Estimates from a network trained on simulations for possibly hypothetical materials (not calculations)

[ML-r2SCAN+rVV10] CuHgPdSe4Sn (0 0 1) [I-4, no. 82]: surface energy = 0.49 J/m²
[ML-r2SCAN] CaInN3Sc4 [Cmcm, no. 63]: predicted band gap = 0.00 eV
[ML-r2SCAN+rVV10] FrNdO6Zr2 (1 0 0) [Fm-3m, no. 225] (remark: 4f levels left out): ionization potential = 4.55 eV
[ML-r2SCAN+rVV10] amorphous Si68Bi32 oxynitride with 19% N (remark: a learned potential made the glass): density = 4.60 g/cm³
[ML-r2SCAN] Zr impurity in Ta at T = 550 K: free energy of segregation to grain boundaries = -0.54 eV
[ML-r2SCAN+rVV10] Li2Cr2O7 (lithium bichromate) [Pnma, no. 62]: predicted band gap = 2.68 eV
[ML-r2SCAN+rVV10 with HSE06 band edges] IrTe2/single-layer HfSe2 contact (remark: this method failed a lab check): electron barrier = 0.30 eV
[ML-r2SCAN+rVV10 with HSE06 band edges] tetragonal BaTiO3(100)/tetragonal SrS2(001) heterointerface: valence offset (film less substrate) = -1.07 eV